Rb3NbSe4 (I-43m, cubic) by ML-DD-r2SCANH with spin-orbit coupling → predicted band gap 3.4 eV
Ba4Pd2HfSe8 (I-4m2) by ML-DFT-HSE06 → predicted band gap 1.2 eV
La4Ge3Sb (Cmmm, orthorhombic) by ML-DFT-HSE06 → predicted band gap 0.0 eV
Si24H20I2O10Pb2 (P-1) by ML-DFT-HSE06 → predicted band gap 2.6 eV